ML-r²SCAN+rVV10 predicts that the Ag₂ZnSnTe₃S(110) surface (space group #8) has an E_surf of 0.43 J/m^2.